Estimates, from a fitted model

# ML-estimated heat of formation [eV/atom]; ML-estimated total thermal conductivity [W/(m K)]; ML-estimated characteristic Debye temperature [K]; ML-estimated average volume per atom [Å³]; ML-estimated Hill shear modulus [GPa]
Zr2Cu3 is -0.15, 17.6, 299, 16.05, 41.0
thallium iridate is -0.9, 5.8, 320, 12.13, 67
SiFe3P3O14 is -2.3, 4.22, 538, 11.80, 48.2
GeH4N2S is -0.25, 4.29, 296, 12.14, 9.5
LaTl6 is -0.21, 21.5, 115, 28.3, 12.6
CuSn3 is -0.04, 40.1, 213, 22.9, 23.3
Sm0.5Y0.5CoO2.982 is -2.6, 3.53, 506, 10.54, 94
LuInS3 is -1.5, 2.29, 229, 23.8, 22.9
Si4Cl17 is -1.5, 1.43, 158, 29.4, 3.98
CoClO is -1.0, 6.2, 292, 15.69, 24.0
Hf0.7Zr0.3Br3.23 is -1.6, 0.84, 137, 31.3, 9.0
Sm2Ir2S7 is -1.3, 3.79, 312, 18.85, 53
GdHSe5W is -0.8, 1.08, 184, 23.1, 16.5
Co3Sn2S1.32Se0.68 is -0.34, 1.94, 320, 15.92, 54
indium(II) oxide (R3m) is -1.6, 22.1, 272, 17.60, 28.0
YbPrCuCO6 is -2.6, 2.71, 383, 11.88, 51
Nd10S14O is -2.5, 1.45, 287, 22.9, 36.0
rhenium(IV) bromide is -0.47, 1.33, 124, 29.3, 7.8
Mo3Au is 0.08, 19.9, 310, 15.92, 90
Cs7Sc2Se2Cl21 is -1.8, 0.474, 155, 30.6, 6.9
MnFeF6 is -2.7, 3.42, 349, 12.78, 27.7
calcium monophosphide is -1.2, 3.99, 409, 24.3, 33.6
Be3Sn2IF9 is -2.8, 1.28, 237, 16.07, 14.2
TbIO is -3.0, 2.86, 204, 24.0, 24.4